Estimates, from a fitted model

For each compound: ML-estimated fundamental gap [electron volts]; ML-estimated volume per atom [Å³]; ML-estimated Debye temperature [K]; ML-estimated total thermal conductivity [W/m·K]
Ba2In3CuP6, 1.0, 24.4, 280, 1.97
CsAs5S8, 2.2, 25.4, 190, 1.05
cubic Er2Ti0.6Zr1.4O7 [#227], 3.9, 12.50, 510, 1.44
Fe2YO4Cl, 1.7, 13.72, 410, 5.6
Tb5O7, 4.3, 15.31, 380, 7.5
TlScSeS, 1.2, 24.3, 220, 1.27
Mo0.97Se0.03O3, 3.0, 12.92, 400, 5.4
Nb2SrP2O11, 3.5, 13.42, 460, 2.06